ML-r2SCAN meta-GGA predicts that Rb2NaNi2I7 (rubidium sodium nickel iodide) [I4/mmm, No. 139] has a predicted Eg^dir of 1.2 eV.
ML-r2SCAN+rVV10 gives Al2Te2Se [Cc, No. 9] (at 300 K) a CV per unit volume of 1.3 MJ/(m³ K).
ML-r2SCAN meta-GGA predicts that LaCuAu4Ga2 [R-3m] has a bulk modulus (K) of 101 GPa.
ML-DD-r2SCANH predicts that LaGdI3 (lanthanum gadolinium iodide) [C2/m, No. 12] has an excess of the smallest direct bandgap over the fundamental bandgap at the DD-r2SCANH level of 0.07 eV.